## melt-quenched amorphous Si₀.₄₀₃C₀.₄₆₈N₀.₁₃:H (23 at.% H, 2.577 g/cc)
ML-r2SCAN results
remark: a learned potential made the glass
dielectric constant κ (static): 8.8

## Ca₄Fe₄Cu₂Rh₂W (C2/c)
ML-r2SCAN results
plasma energy ħω_p: 1.95 eV